BaP in Cmcm; ML-r2SCAN+rVV10; cohesive energy 4.07 eV per atom
ordered ScIn0.5Al2.5 in I4/mmm; ML-r2SCAN meta-GGA; cohesive energy 3.96 eV per atom
Hf2Al2V4Pd7 in Fmmm; ML-r2SCAN meta-GGA; cohesive energy 5.07 eV per atom
RhFe2ON in P4/mmm; ML-r2SCAN meta-GGA; cohesive energy 4.86 eV per atom
ThRbKBr6 in P-31c; ML-r2SCAN+rVV10; cohesive energy 3.87 eV per atom
KNaPb2Cl6 in R3; ML-r2SCAN+rVV10; cohesive energy 3.33 eV per atom
BiSc6Sb2As3 in P3m1; ML-r2SCAN+rVV10; cohesive energy 4.83 eV per atom
OsZrBr6 in P31m; ML-r2SCAN+rVV10; cohesive energy 3.91 eV per atom
ordered Al0.5Ga1.5Fe in Pbcm; ML-r2SCAN+rVV10; cohesive energy 3.88 eV per atom
Cu3Ir in I4_132; ML-r2SCAN meta-GGA; cohesive energy 4.64 eV per atom
B11As4 in C2/m; ML-r2SCAN meta-GGA; cohesive energy 5.37 eV per atom
O20H16N2 in P2_1; ML-r2SCAN+rVV10; cohesive energy 3.47 eV per atom
Pt3Ag12Ir in P4/mmm; ML-r2SCAN meta-GGA; cohesive energy 3.61 eV per atom
GaLaSr in I4/mmm; ML-r2SCAN meta-GGA; cohesive energy 3.22 eV per atom
Mn2In3GaTe8Ir2 in Immm; ML-r2SCAN+rVV10; cohesive energy 3.67 eV per atom
USrLiTe3 in Cmcm; ML-r2SCAN+rVV10; cohesive energy 4.27 eV per atom
PtNi3Sr2Ge4 in P-4m2; ML-r2SCAN meta-GGA; cohesive energy 4.43 eV per atom
AuGe2O3(BO3) in P31m; ML-r2SCAN meta-GGA; cohesive energy 5.05 eV per atom
Ag15SrAsO16S3Ti4 in R3; ML-r2SCAN meta-GGA; cohesive energy 4.36 eV per atom
MoRh2O6 in P4_2/mnm; ML-r2SCAN+rVV10; cohesive energy 5.38 eV per atom
Al2Na2Te3S in Cmcm; ML-r2SCAN meta-GGA; cohesive energy 3.34 eV per atom
Ni5Al3Be2Yb5Ge5 in I-42m; ML-r2SCAN meta-GGA; cohesive energy 4.12 eV per atom
AlPd3 in P6_3/mmc; ML-r2SCAN meta-GGA; cohesive energy 4.59 eV per atom
Sn2Mg3Ag4Se9 in P1; ML-r2SCAN+rVV10; cohesive energy 3.38 eV per atom